{"compound": "Zr3TiN4", "space_group": "P-6m2", "system": "neutral N vacancy, N-rich", "method": "ML-DFT-r2SCAN", "formation energy [eV]": 3.4}
{"compound": "NiUO₄", "space_group": "I4₁md, no. 109", "method": "ML-r2SCAN+U and HSE06", "electronic permittivity": 5.0}
{"compound": "BaSr(O2)2", "space_group": "P21/m", "method": "ML-r2SCAN+rVV10", "remark": "without LO-TO splitting", "highest zone-center phonon frequency [cm-1]": 943}
{"compound": "Se7H7NO5Mo", "space_group": "P-1", "system": "(01-2) surface, from the bulk band edges", "method": "ML-DFT-HSE06", "ionization energy [eV]": 6.1}
{"compound": "iridium(111)/Sr-terminated strontium molybdate(IV) (001) stack", "method": "ML-r2SCAN+rVV10", "remark": "this method failed a lab check", "work of separation [J/m²]": 1.7}
{"compound": "BaPbHf₂Ge₃O₁₂", "space_group": "P2₁2₁2₁, no. 19", "method": "ML-DFT-HSE06", "electronic permittivity": 3.5}
{"compound": "Ca8Ag2Bi", "space_group": "P21/m", "method": "ML-DFT-r2SCAN", "shear modulus [GPa]": 12}
{"compound": "Ca₃GeO", "space_group": "Pm3̄m, no. 221", "system": "iodine dopant on an oxygen site", "method": "ML-DFT-HSE06", "remark": "further charges may be stable", "transition level above valence band (+1/0) [eV]": 0.5}
{"compound": "Mo₂V₃O₈", "space_group": "P1̄, no. 2", "method": "ML-r2SCAN+U", "remark": "without LO-TO splitting", "highest zone-center phonon frequency [cm-1]": 683}
{"compound": "amorphous Ti47Nb38Ba15 oxide", "method": "ML-r2SCAN+rVV10", "remark": "a learned potential made the glass", "formation energy [eV/atom]": -3.2}
{"compound": "SmSn2In", "space_group": "Fm-3m", "system": "(110) surface", "method": "ML-DFT-r2SCAN", "work function [eV]": 3.9}
{"compound": "LaSiBO₅", "space_group": "P3₁, no. 144", "system": "beryllium dopant on a boron site", "method": "ML-r2SCAN with HSE06 band edges", "remark": "further charges may be stable", "transition level above valence band (0/-1) [eV]": 1.6}
{"compound": "Sr3Ti4", "space_group": "Immm", "method": "ML-DFT-PBEsol", "bulk modulus [GPa]": 27}
{"compound": "AgHgPtSBr₃", "space_group": "Pbam, no. 55", "method": "ML-DFT-HSE06", "estimated band gap [eV]": 2.0}
{"compound": "CaB4Se7", "space_group": "Pmn21", "system": "Se on B's site", "method": "ML-DFT-HSE06", "remark": "further charges may be stable", "transition level above valence band (+1/0) [eV]": 1.1}
{"compound": "TlNb₆Se₈", "space_group": "P321, no. 150", "method": "ML-DFT-r2SCAN", "plasma frequency [eV]": 1.8}